compound	space group	functional	direct absorption edge (α = 10 μm⁻¹) [eV]
monoclinic Cd2Pd3O8	C2/m	ML-r2SCAN shifted to the HSE06 gap	3.03
C8H17NSe2	P21	ML-r2SCAN+rVV10 shifted to the HSE06 gap	4.26
hexagonal Sr3GdRhO6	P-6	ML-r2SCAN shifted to the HSE06 gap	4.34
tetragonal Hf2O2SeS	P4mm	ML-r2SCAN shifted to the HSE06 gap	3.47
Fr2NaYbF6	Fm-3m	ML-r2SCAN shifted to the HSE06 gap+SOC	9.04
triclinic Bi4TeMo7H4O24	P-1	ML-r2SCAN shifted to the HSE06 gap+SOC	2.98
CaMgScGaSe5	Pnma	ML-r2SCAN+rVV10 shifted to the HSE06 gap	3.22
rhombohedral LiCa3OsO6	R-3c	ML-r2SCAN shifted to the HSE06 gap	3.00